Surrogate-model predictions

* Pnma FeB(001) on Im-3m Fe(111): surrogate r2SCAN+rVV10 work of separation 3.78 J/m²
* tetragonal CoPt(001) on hexagonal TaB2(0001): surrogate r2SCAN+rVV10 work of separation 6.03 J/m²
* P-6m2 TaN(11-20) on P4/nmm ThOTe(001): surrogate r2SCAN+rVV10 (remark: this method failed a lab check: work of separation) work of separation 1.11 J/m²
* P-3m1 Ag2F(10-10) on F-43m BeTe(110): surrogate r2SCAN+rVV10 (remark: this method failed a lab check: work of separation) work of separation 1.78 J/m²
* Cd(0001)/α-cristobalite-type SiO2(101) stack: surrogate r2SCAN+rVV10 (remark: this method failed a lab check: a work of adhesion's change between two substrates) work of separation 0.27 J/m²
* rhombohedral Sr2NI(0001) on rhombohedral Cs2O(0001): surrogate r2SCAN+rVV10 work of separation 0.26 J/m²
* rhombohedral Sb(0001) on orthorhombic WP2(111): surrogate r2SCAN+rVV10 work of separation 0.94 J/m²
* hexagonal Ti2AlC(0001) on tetragonal BaNb7O9(001): surrogate r2SCAN+rVV10 work of separation 2.48 J/m²